- C3Mn2N3O12Tl2 (#115), O monovacancy: ML-r2SCAN with HSE06 band edges (remark: further charges may be stable) (+/0) thermodynamic transition level below the conduction band edge 2.51 eV
- AgMg2AlTe4 (I-42m), Fe on Mg's site: ML-DFT-HSE06 (remark: further charges may be stable) (+/0) thermodynamic transition level below the conduction band edge 2.39 eV
- LaO6Sc2Y (#146), Nb substitutional on Y: ML-DFT-HSE06 (remark: further charges may be stable) (+/0) thermodynamic transition level below the conduction band edge 1.57 eV
- Y2W3O12 (Pbcn), interstitial H: ML-DD-RSH-CAM (remark: further charges may be stable) (+/0) thermodynamic transition level below the conduction band edge 2.54 eV
- ScAl3(BO3)4 (R32), Ge on Al's site: ML-r2SCAN with HSE06 band edges (remark: further charges may be stable) (+/0) thermodynamic transition level below the conduction band edge 1.71 eV
- GeHgO3 (#148), H interstitial defect: ML-DD-RSH-CAM (remark: further charges may be stable) (+/0) thermodynamic transition level below the conduction band edge 0.23 eV
- Al2O4V (#164), Al self-interstitial: ML-r2SCAN with HSE06 band edges (remark: further charges may be stable) (+/0) thermodynamic transition level below the conduction band edge 0.69 eV
- Sr2MgAs2 (Cmc21), Al on Mg's site: ML-DFT-HSE06 (remark: further charges may be stable) (+/0) thermodynamic transition level below the conduction band edge 0.00 eV
- Zn2TiSiN4 (I-4), P on Si's site: ML-DD-RSH-CAM (remark: further charges may be stable) (+/0) thermodynamic transition level below the conduction band edge 0.29 eV
- DyRbS2 (#166), Fe substitutional on Dy: ML-DFT-HSE06 (remark: further charges may be stable; 4f levels left out) (+/0) thermodynamic transition level below the conduction band edge 2.96 eV
- ordered Hg0.5Cd0.5Te (#115), Tb substitutional on Hg: ML-r2SCAN+rVV10 with HSE06 band edges (remark: further charges may be stable; 4f levels left out) (+/0) thermodynamic transition level below the conduction band edge 0.00 eV
- Cs2Ag4S3 (C2/m), Sr on Ag's site: ML-DFT-HSE06 (remark: further charges may be stable) (+/0) thermodynamic transition level below the conduction band edge 0.03 eV